Surrogate-model predictions

alpha-Al₂O₃ [R3̄c], N-on-O substitution adjacent to a W-on-Al substitution (N_O–W_Al) by ML-predicted HSE06 → binding energy Eb (energy released on pairing) for (N_O-W_Al)³⁻ formed from N_O¹⁻ + W_Al²⁻ -0.64 eV
diamond cubic Si [Fd-3m], In on Si's site next to interstitial Be by surrogate HSE06 → binding energy Eb (energy released on pairing) for neutral pair from neutral constituents 1.08 eV
baddeleyite (ZrO₂), Mn-on-Zr substitution adjacent to interstitial Cu (Mn_Zr–Cuᵢ) by surrogate HSE06 → binding energy Eb (energy released on pairing) for (Mn_Zr-Cuᵢ)¹⁻ formed from Mn_Zr²⁻ + Cuᵢ¹⁺ 1.08 eV
wurtzite AlN [P6₃mc], Sn-on-Al substitution adjacent to an Y-on-Al substitution (Sn_Al–Y_Al) by ML-estimated HSE06 → binding energy Eb (energy released on pairing) for Fermi energy at the conduction band edge 0.29 eV
monoclinic HfO₂, Cu-on-Hf substitution adjacent to a Mg-on-Hf substitution (Cu_Hf–Mg_Hf) by estimated HSE06 → binding energy Eb (energy released on pairing) for (Cu_Hf-Mg_Hf)¹⁻ formed from Cu_Hf¹⁻ + Mg_Hf⁰ 1.18 eV
2H-MoS₂, Cl-on-S substitution adjacent to an O-on-S substitution (Cl_S–O_S) by ML-estimated HSE06 → binding energy Eb (energy released on pairing) for (Cl_S-O_S)¹⁺ formed from Cl_S¹⁺ + O_S⁰ 0.16 eV
beta-Ga₂O₃, F-on-O substitution adjacent to a K-on-Ga substitution (F_O–K_Ga) by ML-predicted HSE06 → binding energy Eb (energy released on pairing) for (F_O-K_Ga)¹⁺ formed from F_O¹⁺ + K_Ga⁰ 1.03 eV
fluorite CaF₂, In-on-Ca substitution adjacent to an Y-on-Ca substitution (In_Ca–Y_Ca) by surrogate HSE06 → binding energy Eb (energy released on pairing) for (In_Ca-Y_Ca)²⁻ formed from In_Ca¹⁻ + Y_Ca¹⁻ 0.04 eV
HfZrO₄ (hafnium zirconium oxide) [Pc], As-on-Hf substitution adjacent to a W-on-Hf substitution (As_Hf–W_Hf), alloy with ordered site occupancy by ML-predicted HSE06 → binding energy Eb (energy released on pairing) for Fermi level at the host's own trapped hole's level 0.31 eV
3C-SiC [F4̄3m], Ge-on-Si substitution adjacent to a Mg-on-Si substitution (Ge_Si–Mg_Si) by ML-predicted HSE06 → binding energy Eb (energy released on pairing) for (Ge_Si-Mg_Si)²⁻ formed from Ge_Si⁰ + Mg_Si²⁻ -0.13 eV
wurtzite GaN [P6₃mc], Ti-on-Ga substitution adjacent to interstitial Be (Ti_Ga–Beᵢ) by ML-estimated HSE06 → binding energy Eb (energy released on pairing) for (Ti_Ga-Beᵢ)¹⁺ formed from Ti_Ga⁰ + Beᵢ²⁺ + e⁻ 0.68 eV
tetragonal SrTiO₃, Ga-on-Sr substitution adjacent to a missing O atom (Ga_Sr–v_O) by ML-HSE06 → binding energy Eb (energy released on pairing) for Fermi energy at the conduction band edge 0.32 eV
zincite (ZnO), F-on-O substitution adjacent to an Y-on-Zn substitution (F_O–Y_Zn) by ML-estimated HSE06 → binding energy Eb (energy released on pairing) for (F_O-Y_Zn)²⁺ formed from F_O¹⁺ + Y_Zn¹⁺ -0.54 eV
alpha-quartz SiO₂, F-on-O substitution adjacent to a P-on-O substitution (F_O–P_O) by ML-HSE06 → binding energy Eb (energy released on pairing) for (F_O-P_O)⁰ formed from F_O¹⁺ + P_O¹⁻ 3.04 eV
Si2N2O [Cmc21], Y on Si's site next to Y on Si's site by surrogate HSE06 → binding energy Eb (energy released on pairing) for (Y_Si-Y_Si)²⁺ formed from Y_Si¹⁺ + Y_Si¹⁺ 0.64 eV
rocksalt MgO, F-on-O substitution adjacent to a Ge-on-Mg substitution (F_O–Ge_Mg) by ML-HSE06 → binding energy Eb (energy released on pairing) for (F_O-Ge_Mg)¹⁻ formed from F_O¹⁺ + Ge_Mg²⁻ 1.68 eV
alpha-Ge, B on a lattice site adjacent to interstitial N (B_Ge–Nᵢ) by ML-predicted HSE06 → binding energy Eb (energy released on pairing) for (B_Ge-Nᵢ)⁰ formed from B_Ge¹⁻ + Nᵢ¹⁺ 1.07 eV
InGaZnO₄ (indium gallium zinc oxide) [P2/m], Be-on-Zn substitution adjacent to a Sr-on-In substitution (Be_Zn–Sr_In), alloy with ordered site occupancy by ML-HSE06 → binding energy Eb (energy released on pairing) for (Be_Zn-Sr_In)¹⁻ formed from Be_Zn⁰ + Sr_In¹⁻ 0.19 eV
zincblende GaAs [F4̄3m], Na-on-Ga substitution adjacent to a Te-on-As substitution (Na_Ga–Te_As) by estimated HSE06 → binding energy Eb (energy released on pairing) for (Na_Ga-Te_As)¹⁻ formed from Na_Ga²⁻ + Te_As¹⁺ 0.86 eV
ZrSiO₄ [I4₁/amd], Hf-on-Zr substitution adjacent to an Y-on-Si substitution (Hf_Zr–Y_Si) by estimated HSE06 → binding energy Eb (energy released on pairing) for neutral pair from neutral constituents 0.22 eV
rutile TiO₂, Li-on-Ti substitution adjacent to interstitial Mn (Li_Ti–Mnᵢ) by ML-HSE06 → binding energy Eb (energy released on pairing) for neutral pair from neutral constituents 5.98 eV
rutile SnO2 [P42/mnm], Ba on Sn's site next to a vacancy of Sn by surrogate HSE06 → binding energy Eb (energy released on pairing) for (Ba_Sn-v_Sn)¹⁻ formed from Ba_Sn¹⁻ + v_Sn⁰ 2.76 eV
hafnon (HfSiO₄), Na-on-Si substitution adjacent to a Te-on-O substitution (Na_Si–Te_O) by estimated HSE06 → binding energy Eb (energy released on pairing) for (Na_Si-Te_O)²⁺ formed from Na_Si⁰ + Te_O²⁺ 5.67 eV
zincblende CdTe, interstitial F adjacent to interstitial K (Fᵢ–Kᵢ) by ML-predicted HSE06 → binding energy Eb (energy released on pairing) for (Fᵢ-Kᵢ)⁰ formed from Fᵢ¹⁻ + Kᵢ¹⁺ 0.48 eV
β-Si₃N₄, interstitial Fe adjacent to interstitial O (Feᵢ–Oᵢ) by estimated HSE06 → binding energy Eb (energy released on pairing) for neutral pair from neutral constituents 2.75 eV
2H-WSe₂ [P6₃/mmc], Nb-on-W substitution adjacent to interstitial Ni (Nb_W–Niᵢ) by ML-estimated HSE06 → binding energy Eb (energy released on pairing) for (Nb_W-Niᵢ)⁰ formed from Nb_W¹⁻ + Niᵢ¹⁺ 0.5 eV
zincblende SiGe, missing Ge atom adjacent to interstitial Cr (v_Ge–Crᵢ), alloy with ordered site occupancy by estimated HSE06 → binding energy Eb (energy released on pairing) for (v_Ge-Crᵢ)¹⁻ formed from v_Ge²⁻ + Crᵢ¹⁺ 2.82 eV
tetragonal GeO₂, Nb-on-Ge substitution adjacent to interstitial Li (Nb_Ge–Liᵢ) by ML-predicted HSE06 → binding energy Eb (energy released on pairing) for (Nb_Ge-Liᵢ)²⁺ formed from Nb_Ge¹⁺ + Liᵢ¹⁺ -0.27 eV
zinc-blende InP [F-43m], As on In's site next to Ga on P's site by ML-estimated HSE06 → binding energy Eb (energy released on pairing) for (As_In-Ga_P)¹⁺ formed from As_In¹⁺ + Ga_P⁰ 1.45 eV
B3 AlAs, N-on-As substitution adjacent to a P-on-As substitution (N_As–P_As) by surrogate HSE06 → binding energy Eb (energy released on pairing) for (N_As-P_As)⁰ formed from N_As⁰ + P_As⁰ 0 eV